# Values estimated by a neural network for known or invented materials

Formula  Space group  Theory  Strongest infrared line wavenumber [cm^-1]
ZnBi2SnO6  P-3m1  ML-DFT-r2SCAN  206
Ca2YRuO6  P21/c  ML-r²SCAN and HSE06  509
Ca6Zr3In3GaO18  R-3  ML-DFT-r2SCAN  331
Cu2BaGeSeS3  Cm  ML-DFT-r2SCAN  343